Rough figures, taken from calculations and perturbed at random

At the approximate HSE level, La on Hf's site next to Y on Hf's site in monoclinic HfO2 [P21/c] shows a binding energy (positive if they attract) (Fermi level at the conduction band's bottom) of -0.3 eV.
At the approximate HSE level, a defect pair of Ga replacing Hf and Al replacing Zr (Ga_Hf–Al_Zr) in HfZrO₄ [Pc] (an ordered alloy) shows a binding energy (positive if they attract) (Fermi level at mid-gap) of 0.4 eV.
According to approximate HSE, a defect pair of Hf replacing Zr and F replacing O (Hf_Zr–F_O) in monoclinic ZrO₂ has a binding energy (positive if they attract) (F_O(+1) + Hf_Zr(0) → F_O–Hf_Zr(+1)) of 0.05 eV.
According to approximate HSE, Be on Ga's site next to P on N's site in wurtzite GaN [P63mc] (remark: Be_Ga–P_N can rearrange into a lower defect) has a binding energy (positive if they attract) (between neutral defects) of 0.95 eV.
According to approximate HSE, a defect pair of a C self-interstitial and S replacing C (Cᵢ–S_C) in 4H-SiC (remark: S_C–C_i(+2) is lower with its parts further apart) has a binding energy (positive if they attract) (S_C(+2) + C_i(0) → S_C–C_i(+2)) of -0.83 eV.
According to approximate HSE, a defect pair of Y replacing Al and F replacing O (Y_Al–F_O) in alpha-Al₂O₃ has a binding energy (positive if they attract) (F_O(-1) + Y_Al(0) → F_O–Y_Al(-1)) of 1.33 eV.
At the approximate HSE level, a defect pair of Zr replacing Si and As replacing Si (Zr_Si–As_Si) in low quartz (SiO₂) shows a binding energy (positive if they attract) (between neutral defects) of 0.31 eV.
According to approximate HSE, a defect pair of antisite Zn on the Ga sublattice and N replacing O (Zn_Ga–N_O) in InGaZnO₄ [P2/m] (an ordered alloy) (remark: the host may rearrange around N_O–Zn_Ga(+2); the host may rearrange around N_O(+3); N_O(+3) may not be converged) has a binding energy (positive if they attract) (N_O(+3) + Zn_Ga(-1) → N_O–Zn_Ga(+2)) of 1.55 eV.
At the approximate HSE level, a defect pair of interstitial Li and Ag replacing Zn (Liᵢ–Ag_Zn) in ZnO shows a binding energy (positive if they attract) (Fermi level at mid-gap) of 0.76 eV.